These calculated values have been blurred a little, so none is exact

Crystal, System, Method, Remark, Result
monoclinic HfO2, single Li interstitial paired with S occupying one O site at nearest-neighbour distance, approximate HSE06, a level of S_O–Li_i may be missing, pair binding energy at total charge +1 0.07 eV
m-ZrO2, complex of substitutional magnesium on the zirconium sublattice and yttrium on the zirconium site, approximate HSE06, -, binding energy (positive if they attract) (Mg_Zr(-2) + Y_Zr(-1) → Mg_Zr–Y_Zr(-3)) -0.89 eV